Wherever a method is named below, the value is a machine-learned estimate of what it would give, not a calculation or measurement. Some random noise has been added.

This section concerns a complex of substitutional Pd and an interstitial B atom (Pd_{Ge}–Bᵢ) in diamond-cubic Ge, whose E_bind for neutral defects (energy cost of separating the pair) in ML-estimated HSE06 is 2.6 eV.
This section concerns Co(0001)/Ta-terminated TaN(10-11) (tungsten carbide structure) with aluminum at a dose of 2.5e14 cm^-2 between film and substrate (remark: this method has passed no lab check, and failed one on pairs that react), whose relaxed film-substrate work of separation in ML-estimated r²SCAN+rVV10 is about 4.0 J m⁻².
The short answer is that the ML-estimated HSE06 binding energy (neutral pair from neutral constituents, > 0 is attractive) for the P_Ge–Re_Si pair in zinc blende Si₀.₅Ge₀.₅ (F4̄3m, #216, alloy with ordered site occupancy) is 1.8 eV.
For the Eb for neutral defects (positive means attraction) for a substitutional lithium impurity paired with a substitutional zirconium impurity in silicon-I, the ML-estimated HSE06 value is 3.25 eV.
At the ML-estimated r2SCAN level, the bulk-to-interface segregation energy for boron at a site normally held by Si at an interface site in the Nb3Ge (A15)/Si(001) stack (remark: an idealized interface) is -1.2 eV.
Note on Pt on Ge's site next to interstitial Mn in diamond-cubic Ge (Fd-3m): binding energy of the complex (energy released on pairing) for neutral pair from neutral constituents with ML-estimated HSE06 is about 1.97 eV.
According to ML-estimated HSE06, the binding energy Eb (neutral pair from neutral constituents, positive if bound) for the hafnium–nitrogen complex (Hf_i–N_O) in wurtzite BeO (P63mc) equals about 7.94 eV.
Checked the ML-estimated HSE06 binding energy of the complex (energy released on pairing) for neutral pair from neutral constituents for a complex of a substitutional cadmium impurity at the germanium site and a substitutional niobium impurity at the silicon site (Cd_Ge–Nb_Si) in zinc-blende Si0.5Ge0.5 (an ordered alloy) and got 0.9 eV.
ML-estimated HSE06 predicts the binding energy of the complex (positive if bound) for neutral defects for the Ru(Ti)–Au(i) center in anatase titanium dioxide to be 0.6 eV.
The entry for the Ag(111)/LaOBr(001) (matlockite structure) junction incorporating chlorine at 12.2 atoms per nm² (remark: this method failed a lab check: a work of adhesion's change between two substrates) records the ML-estimated r²SCAN+rVV10 relaxed separation work (lower of the values for leaving the impurity on the film or on the substrate) as about 0.3 J m⁻².
Question: For the defect in diamond cubic Si (Fd-3m) made by adding the Ta_i defect to the dopant-decorated vacancy Be3V, what is the attachment energy (one extra neutral interstitial joining a neutral cluster, positive if bound) in ML-estimated HSE06? Answer: 3.0 eV.
The ML-estimated r2SCAN functional places the segregation energy (minimum dopant energy over interface sites minus its energy within the semiconductor) for the Nb_i defect sitting between the Lu film and the SiGe(001) surface (remark: an idealized interface) at -1.7 eV.
We consider the defect in Si-I made by adding interstitial tungsten to a monovacancy with four Se substituted in its first shell (remark: all defects neutral), for which the ML-estimated HSE06 stepwise interstitial binding energy is about 0.0 eV.
ML-estimated HSE06 | the S–N complex (S_C–Nᵢ) in 3C-SiC (F-43m) | binding energy of the complex (positive if bound) for neutral pair from neutral constituents | about 1.3 eV
